Ba2SrSnS4 (space group Imma) by ML-r2SCAN+rVV10 -> hole mass 1.0 m_e
Cs4TlF5 (space group I4/mmm) by ML-r2SCAN -> hole mass 0.9 m_e
C12H8O2Ta (space group P21) by ML-r2SCAN+rVV10 -> hole mass 10 m_e
Rb2NbTe5Cl (space group I4mm) by ML-r2SCAN+rVV10 -> hole mass 0.6 m_e
Li2ReF6 (space group P42/mnm) by ML-r2SCAN -> hole mass 14 m_e
C13H17ClN2O3Se (space group P-1) by ML-r2SCAN+rVV10 -> hole mass 10 m_e
In3PS3 (space group P3m1) by ML-r2SCAN+rVV10 -> hole mass 1.4 m_e
NaRb(AsO3)2 (space group C2/m) by ML-r2SCAN -> hole mass 7 m_e
K3RbTl2Cl6 (space group Cmce) by ML-r2SCAN+rVV10 -> hole mass 2.6 m_e
SrLaTi2FeBiO9 (space group Cm) by ML-r2SCAN+U -> hole mass 15 m_e
RaTeMo2AsO8 (space group R-3) by ML-r2SCAN -> hole mass 5 m_e
Li12Bi2Pb3S12O4 (space group C2/c) by ML-r2SCAN -> hole mass 2.3 m_e